compound & symmetry & functional & result \\
\hline
AlRbTe$_2$ & I4/mcm & ML-DFT (r2SCAN) & high-frequency dielectric constant ε$_∞$ (r2SCAN) 5.31 \\
CdBeTe2 & Pmc21 & ML-DFT (r2SCAN) & electronic contribution to the dielectric constant 7.25 \\
Al$_3$SbTe$_4$ & P6$_3$mc & ML-r2SCAN and r2SCAN+rVV10 & electronic contribution to the dielectric constant 7.84 \\
Mo$_2$SSe$_3$ & P-6m2 & ML-hybrid DFT (HSE06) & electronic contribution to the dielectric constant 12.3 \\